Pt6Cu5Ge [Immm] / ML-r2SCAN / colour CIELAB (L*): 80
Li5Ga2Fe9Cu6Rh6O30 [P-1, #2] / ML-PBEsol+U / strongest infrared line: 446 cm-1